Neural-network predictions for possibly hypothetical materials (not first-principles results)

Within ML-DFT-r2SCAN, Y2Zr4B3N3 (C2/c) is found to have an ωp of 2.76 eV. Within ML-DFT-r2SCAN, the (001) surface of Nb3Ir4Ga (I4/mmm) is found to have a surface energy γ of 2.35 J/m^2. a-TaAlLaOx (Ta:Al:La = 54:29:17) was studied in ML-r2SCAN+rVV10 (remark: a learned potential made the glass), where its mass density (ρ) equals 6.61 g/cc. Within ML-r2SCAN+rVV10, a-Ge–Si–As–Se (7 at.% Ge, 14 at.% Si, 24 at.% As and 55 at.% Se) (remark: a learned potential made the glass) is found to have a formation energy per atom of -0.19 eV/atom.